Estimated by a model fitted to DFT

formula  space group  case  functional  result
polar orthorhombic HfO2  Pca21  (Si_Hf–Mn_i) defect complex  surrogate HSE  complex binding energy for Si_Hf^{0} + Mn_i^{2+} ⇌ (Si_Hf–Mn_i)^{2+} (energy cost of separating the pair) 1.49 eV
corundum (Al2O3)  -  (Ba_Al–Zr_Al) defect complex  ML-estimated HSE  complex binding energy for Ba_Al^{1+} + Zr_Al^{1+} ⇌ (Ba_Al–Zr_Al)^{2+} (energy cost of separating the pair) 0.28 eV
4H-SiC  P63mc  (In_Si–N_i) defect complex  estimated HSE  complex binding energy for In_Si^{0} + N_i^{1+} ⇌ (In_Si–N_i)^{1+} (energy cost of separating the pair) 0.98 eV
monoclinic ZrO2  P21/c  (Ge_Zr–P_Zr) defect complex  estimated HSE  complex binding energy for Ge_Zr^{1+} + P_Zr^{1+} ⇌ (Ge_Zr–P_Zr)^{2+} (energy cost of separating the pair) 0.68 eV
alpha-Ge  -  (As_Ge–Zn_Ge) defect complex  estimated HSE  complex binding energy for E_F = E_v + E_g/2 (energy cost of separating the pair) 0.87 eV
wurtzite GaN  -  (Mg_Ga–Re_Ga) defect complex  surrogate HSE  complex binding energy for n-type limit, E_F = E_c (energy cost of separating the pair) -0.03 eV
hafnon (HfSiO4)  -  (Ge_Si–C_i) defect complex  ML-estimated HSE  complex binding energy for Ge_Si^{0} + C_i^{2+} ⇌ (Ge_Si–C_i)^{2+} (energy cost of separating the pair) 0.51 eV
w-AlN  -  (Ag_Al–As_Al) defect complex  ML-HSE  complex binding energy for Ag_Al^{0} + As_Al^{2+} ⇌ (Ag_Al–As_Al)^{2+} (energy cost of separating the pair) 0.4 eV